# Estimates from a network trained on simulations for possibly hypothetical materials (not calculations)

formula; symmetry; functional; cohesive energy including spin-orbit coupling [eV/atom]
Al3CdZr12; P4/mmm, tetragonal; ML-r²SCAN; 5.17